Approximate values from a learned model for known or invented materials (not calculations).

ML-r2SCAN meta-GGA run on Ir2Ga2Te3S (C2) (remark: without LO-TO splitting) finished: highest Γ-point phonon frequency = 353 cm⁻¹
ML-r2SCAN+rVV10 with HSE06 band edges run on P63/mmc NiAs(10-10) on Pmmn CrSBr(001) (remark: this method failed a lab check) finished: ΦBn = 0.33 eV
ML-r2SCAN meta-GGA run on LaPtZn2Al (Imm2, No. 44) finished: modulus of rigidity = 25.3 GPa
ML-r2SCAN meta-GGA run on CaGe on In2AsP(110) finished: interface energy E_int = -0.30 J/m²
ML-r2SCAN meta-GGA run on Be6BO6N (R3m, No. 160), (11-20) surface plane finished: ionization potential = 5.99 eV
ML-HSE06 hybrid DFT run on non-crystalline As19S24Te41Se16 (remark: a learned potential made the glass) finished: predicted bandgap without tail states = 1.62 eV
ML-r2SCAN meta-GGA run on amorphous SiO2/HfO2 with an oxide layer of Pa (remark: a learned potential made the glass; this method failed a lab check; the HfO2 is largely crystalline) finished: threshold voltage shift = -0.213 V
ML-HSE06 + spin-orbit coupling run on junction between MgxCd1−xS (x = 0.5625) and InxAl1−xAs (x = 0.0625) on InP(001) (remark: this method failed a lab check) finished: conduction band lineup (second layer measured from the first layer) = 0.23 eV
ML-r2SCAN meta-GGA run on Zr4AlC2P (P-6m2, No. 187), (20-21) surface plane finished: E_vac − EF = 3.56 eV
an ML model of the study of adsorption in HSE06 (starting from r2SCAN's structures) run on Mn4Al2O (Fd-3m, No. 227), (111) surface plane finished: hybrid-DFT (HSE06) adsorption energy for *O = -1.47 eV
ML-r2SCAN+rVV10 run on non-crystalline Ga22Y23Sc12Te43 (remark: a learned potential made the glass) finished: energy of formation = -0.84 eV per atom
ML-DFT (PBEsol) run on Ru4Al3P (Pmmm, No. 47), (103) surface plane finished: surface energy γ = 2.41 J/m²
ML-DFT (PBEsol) run on Ti4Mn4Al8SiGeN2 (P4mm, No. 99) finished: ρ(300 K) = 56 μΩ cm
ML-DFT (PBEsol) run on HfAl10Zn4Ga15Ag (P-6m2) finished: predicted energy band gap = 0.00 eV
ML-r2SCAN meta-GGA run on Sc21Cd3Sn7BS32 (R3, No. 146) finished: predicted energy band gap = 0.57 eV
ML-r2SCAN meta-GGA run on Pr2Tm3SiS7 (P-1, No. 2) (remark: without LO-TO splitting) finished: highest Γ-point phonon frequency = 416 cm⁻¹